Rough figures, taken from calculations and perturbed at random

{"formula": "HfZrO4", "sg": "Pc", "case": "nearest-neighbor pair of a silicon atom occupying a hafnium site and substitutional scandium on the hafnium sublattice, an ordered alloy", "xc": "approximate HSE06", "remark": "some electrons of Sc_Hf–Si_Hf(-2) may be the host's own", "charge-conserving binding energy for Sc_Hf(-1) + Si_Hf(-1) → Sc_Hf–Si_Hf(-2) [eV]": 0.18}
{"formula": "α-quartz SiO2", "sg": "P3221", "case": "complex of As on the Si site and C substituting for O", "xc": "approximate HSE06", "remark": "As_Si–C_O(-3) has rearranged away from the named sites; the host may rearrange around As_Si–C_O(-3); As_Si–C_O(-3) may not be converged; As_Si–C_O can rearrange into a lower defect", "defect-pair binding energy for As_Si(-1) + C_O(-2) → As_Si–C_O(-3) [eV]": -0.41}
{"formula": "bixbyite In2O3", "case": "substitutional Ti on the In sublattice next to interstitial O", "xc": "approximate HSE06", "E_B (neutral) [eV]": 1.18}
{"formula": "monoclinic ZrO2", "case": "1NN complex of a vacancy left by a missing O atom with Mg on the Zr sublattice", "xc": "approximate HSE06", "binding energy (positive if they attract) (Mg_Zr(-2) + v_O(+2) → Mg_Zr–v_O(0)) [eV]": 1.78}
{"formula": "β-Ga2O3", "case": "one N atom in place of a host O atom and In substituting for Ga on neighbouring sites", "xc": "approximate HSE06", "binding energy with the Fermi level at mid-gap [eV]": -0.09}
{"formula": "alpha-GaN", "case": "As at a N site next to C in place of one Ga atom", "xc": "approximate HSE06", "remark": "As_N–C_Ga(+5) may not be converged; As_N–C_Ga can rearrange into a lower defect", "binding energy (positive if they attract) (As_N(+1) + C_Ga(+2) + 2 h⁺ → As_N–C_Ga(+5)) [eV]": 2.53}
{"formula": "wurtzite AlN", "case": "Hf on Al's site next to Y on Al's site", "xc": "approximate HSE06", "complex binding energy for total charge -1 [eV]": 0.83}
{"formula": "diamond cubic Si", "sg": "Fd-3m", "case": "In in place of one Si atom paired with a Pt atom occupying a Si site", "xc": "approximate HSE06", "binding energy for E_F pinned at the valence band's top [eV]": 1.4}
{"formula": "baddeleyite-type HfO2", "case": "nearest-neighbor pair of a H_i interstitial and a vacancy on the Hf site", "xc": "approximate HSE06", "remark": "v_Hf(-4) may not be converged", "binding energy of the pair in charge state -3 [eV]": 2.43}
{"formula": "zinc-blende GaP", "case": "nearest-neighbor pair of a H interstitial and Zn replacing a Ga atom", "xc": "approximate HSE06", "binding energy for E_F pinned at the valence band's top [eV]": 0.79}
{"formula": "2H-WS2", "sg": "P63/mmc", "case": "vacancy of W next to a vacancy of W", "xc": "approximate HSE06", "remark": "the host may rearrange around v_W–v_W(-1)", "fixed-charge binding energy for v_W(-1) + v_W(0) → v_W–v_W(-1) [eV]": 2.23}
{"formula": "InGaZnO4", "sg": "P2/m", "case": "nearest-neighbour configuration of a single Al atom replacing Ga and Al substituting for Ga, an ordered alloy", "xc": "approximate HSE06", "energy gain upon Al_Ga(0) + Al_Ga(0) → Al_Ga–Al_Ga(0) [eV]": -0.13}